Machine-learning estimates, not calculations

We ran ML-HSE06 on a boron dopant on a hafnium site paired with a fluorine dopant on an oxygen site in monoclinic hafnium oxide and found that its binding energy (positive if they attract) (B_Hf(-3) + F_O(+1) → B_Hf–F_O(-2)) is 1.42 eV.
When a gallium dopant on a silicon site paired with a silicon vacancy in beta-silicon carbide is calculated with surrogate HSE06, the binding energy (positive if they attract) (Ga_Si(0) + v_Si(+1) → Ga_Si–v_Si(+1)) is 0.4 eV.
When a phosphorus dopant on an aluminum site paired with a silicon dopant on an oxygen site in sapphire (alumina) is calculated with ML-estimated HSE06 (remark: shallow levels aren't counted), the transition level above valence band (+6/+4) is 1.55 eV.